| Formula | Method | Remark | Work of separation (WoS) [J/m²] |
|---|---|---|---|
| hexagonal Sr(0001)/rhombohedral RbNdS₂(101̄4) | ML-r2SCAN+rVV10 | this method failed a lab check | 0.57 |
| hexagonal CuScO₂(101̄0)/rhombohedral Al₂O₃(0001) | ML-r2SCAN+rVV10 | this method failed a lab check | 1.19 |
| ε-GaSe(0001)/hexagonal GaN(0001)B, coincidence cell 4 | ML-r2SCAN+rVV10 | this method failed a lab check | 0.44 |
| face-centered cubic Rh(110)/trigonal SrGeTeO₆(112̄2) | ML-r2SCAN+rVV10 | this method failed a lab check | 1.82 |
| I41/amd HfSiO4(101) on Pm-3m Ni3Si(110) | ML-r2SCAN+rVV10 | this method failed a lab check | 2.45 |
| Ia-3 In2O3(110) on R3m GeTe(11-20) | ML-r2SCAN+rVV10 | this method failed a lab check | 1.07 |
| cubic Rb₂O(110)/ferroelectric orthorhombic HfO₂(110) | ML-r2SCAN+rVV10 | this method failed a lab check | 1.96 |
| Fm-3m SrF2(110) on P-4m2 AlInAs2(112) [zincblende (110)] | ML-r2SCAN+rVV10 | this method failed a lab check | 0.95 |
| P63/mmc BN(0001) on Fd-3m MgCu2(100), fit 4 | ML-r2SCAN+rVV10 | this method failed a lab check | 0.47 |
| hexagonal Yb₃Si₅(101̄1)/cubic SnTe(100) | ML-r2SCAN+rVV10 | this method failed a lab check | 1.08 |
| orthorhombic PtO₂(100)/cubic GaP(110) | ML-r2SCAN+rVV10 | this method failed a lab check | 2.42 |
| α-Li₂O(111)/HfO₂(010) [Pbca] | ML-r2SCAN+rVV10 | this method failed a lab check | 1.48 |
| orthorhombic Ba₅Sb₄(100)/trigonal SrMg₂As₂(0001) | ML-r2SCAN+rVV10 | this method failed a lab check | 0.68 |
| cubic Mg₂Sn(111)/cubic CaO(100) | ML-r2SCAN+rVV10 | this method failed a lab check | 0.74 |
| tetragonal FePt(101)/delafossite PtCoO₂(011̄2) | ML-r2SCAN+rVV10 | this method failed a lab check | 2.82 |
| Fm-3m CaO(100) on P-62m CaAgP(10-10) | ML-r2SCAN+rVV10 | this method failed a lab check | 0.91 |
| cubic La₂Hf₂O₇(110)/tetragonal Fe₂B(001) | ML-r2SCAN+rVV10 | this method failed a lab check | 1.30 |
| D0a Cu₃Al(001)/tetragonal InBi(001) | ML-r2SCAN+rVV10 | this method failed a lab check | 1.07 |
| monoclinic TiS₃(001)/cubic YZn(100) | ML-r2SCAN+rVV10 | this method failed a lab check | 3.46 |
| D0a Cu₃Al(100)/rhombohedral Ti₈C₅(0001) | ML-r2SCAN+rVV10 | this method failed a lab check | 4.21 |
| tetragonal Y₂BiO₂(001)/rhombohedral Sb₂Te₃(0001) | ML-r2SCAN+rVV10 | this method failed a lab check | 1.67 |
| M-LiTa₃O₈(110)/hexagonal CuI(101̄0) | ML-r2SCAN+rVV10 | this method failed a lab check | 0.28 |
| Fm-3m Xe(110) on Fm-3m Cu(100), fit 4 | ML-r2SCAN+rVV10 | this method failed a lab check | 0.28 |
| rhombohedral Ga₂O₃(011̄2)/orthorhombic CrSBr(001) | ML-r2SCAN+rVV10 | this method failed a lab check | 0.30 |
| hexagonal TaS₂(0001)/tetragonal CuBSe₂(110) | ML-r2SCAN+rVV10 | this method failed a lab check | 0.30 |
| body-centered cubic W(100)/cubic MgS(100) | ML-r2SCAN+rVV10 | this method failed a lab check | 1.77 |
| H-phase Ti₂AlN(0001)/hexagonal CdS(101̄0) | ML-r2SCAN+rVV10 | this method failed a lab check | 2.73 |
| face-centered cubic Al(111)/monoclinic Nb₂Se(100), coincidence cell 2 | ML-r2SCAN+rVV10 | this method failed a lab check | 1.67 |
| P63/mmc Hf(0001) on I4/mmm Bi2O2Se(103) | ML-r2SCAN+rVV10 | this method failed a lab check | 3.54 |
| body-centered cubic Li(110)/tetragonal WO₃(001) | ML-r2SCAN+rVV10 | this method failed a lab check | 3.15 |
| Fm-3m NdSe(100) on I-42d CuInS2(110) | ML-r2SCAN+rVV10 | this method failed a lab check | 1.30 |
| cubic RuAl(111)/tetragonal CrO₂(100) | ML-r2SCAN+rVV10 | this method failed a lab check | 3.10 |